Compound	Symmetry	Method	Mean phonon frequency [cm-1]
Li₂CdZn₃Ga₂S₈	Pna2₁, no. 33	ML-DFT (r2SCAN)	228
Ba2TeO2(PO4)2	P-1	ML-DFT (r2SCAN)	425
Ca4As2Te	I-42d	ML-DFT (r2SCAN)	144
SrZrN₂	Pnma, no. 62	ML-DFT (r2SCAN)	309
Li₂Ga₆Si₂Pd₃Se₁₇	P1̄, no. 2	ML-r2SCAN+rVV10	174
Ba₃InBr₃F₆	P6₃/m, no. 176	ML-DFT (r2SCAN)	171
MgZn(SO₄)₂	R3̄, no. 148	ML-DFT (r2SCAN)	506
Co₂NbGe	Fm3̄m, no. 225	ML-DFT (r2SCAN)	179
Mg2Ga2Al	P4/mbm	ML-DFT (r2SCAN)	169
MgF₂	P3̄m1, no. 164	ML-r2SCAN+rVV10	329
Ac₂InIrO₈	P1̄, no. 2	ML-DFT (r2SCAN)	316
CsCdPO4	Pna21	ML-DFT (r2SCAN)	389
Ac₂OSe₂	Pnma, no. 62	ML-DFT (r2SCAN)	153
ReO3F	P21/c	ML-r2SCAN+rVV10	403
La₂InF₉	R3̄c, no. 167	ML-r2SCAN+U	234
Li10Ca2O7	P-3m1	ML-DFT (r2SCAN)	402